Estimates for ideal, clean interfaces

Crystal & Functional & Remark & Separation work [J m-2] \\
\hline
I4/mcm CuAl2(211) on R-3m RbYS2(10-14) & surrogate r2SCAN+rVV10 & this method failed a lab check: work of separation & 0.8 \\
4H SiC (10$\bar{1}$0) covered by tetragonal Nb$_3$B$_2$ (100) & surrogate r2SCAN+rVV10 & this method failed a lab check: work of separation & 3.6 \\
D03 Fe$_3$Si (100) covered by bcc Mo (110) & surrogate r2SCAN+rVV10 & - & 4.9 \\
tetragonal Ba$_2$PbO$_4$ (110) covered by orthorhombic ZrPtGe (001) & surrogate r2SCAN+rVV10 & this method failed a lab check: work of separation & 2.5 \\
film of iridium(100) on barium nickelate (10-10) & surrogate r2SCAN+rVV10 & this method failed a lab check: work of separation & 0.7 \\
trigonal SrMg$_2$Sb$_2$ (0001) covered by cubic LaH$_2$ (111) & surrogate r2SCAN+rVV10 & this method failed a lab check: work of separation & 1 \\
hexagonal SrP (10$\bar{1}$0) covered by monoclinic Ni$_3$Sn$_4$ (001) & surrogate r2SCAN+rVV10 & this method failed a lab check: work of separation & 1.4 \\
P213 PtAl(110) on Im-3m Mo(100) & surrogate r2SCAN+rVV10 & - & 4.1 \\
Fm-3m Al(111) on C2/m NbTe2(20-1) & surrogate r2SCAN+rVV10 & - & 0.7 \\
rock-salt KI (110) covered by TiSi$_2$ (010) [Cmcm] & surrogate r2SCAN+rVV10 & this method failed a lab check: work of separation & 0.4 \\
F-43m GaSb(100) on I-42m Cu2ZnSiTe4(001) & surrogate r2SCAN+rVV10 & - & 1.3 \\
monoclinic HfZrO$_4$ (001) [ferroelectric hafnia (100)] covered by cubic ZrN (100) & surrogate r2SCAN+rVV10 & this method failed a lab check: work of separation & 2.2 \\